Predictions of a model fitted to DFT for possibly hypothetical materials

NO4Sb (space group #7) by ML-r²SCANh -> static dielectric constant κ 18.2
Ga2Hf3Hg4N3Ti6 (space group #197), (1 0 0) surface plane by ML-r²SCAN -> OH adsorption energy (r2SCAN) -2.25 eV
rhombohedral Ti5Al2C3 (0001)/tetragonal La2Pd2O5 (110) stack by ML-r²SCAN+rVV10 (remark: this method failed a lab check) -> interfacial work of separation 4.33 J/m2
ordered MnSn0.5Si0.5O3 (space group #6), (1 1 -2) surface plane by ML-r²SCAN -> ionisation energy 5.37 eV
Cu4Fe9Mn2O28Te3 (space group #4) by ML-r²SCAN+U -> predicted bandgap energy 0.69 eV
YTh5 (space group P-3m1) by ML-r²SCAN -> compression modulus 52 GPa
monolayer PtSe2 on Cd(0001) by ML-r²SCAN+rVV10 -> unrelaxed interfacial cleavage energy 0.57 J/m2
rhombohedral PtCoO2 (11-20)/cubic PmPo (100) stack by ML-r²SCAN+rVV10 (remark: this method failed a lab check) -> interfacial work of separation 2.53 J/m2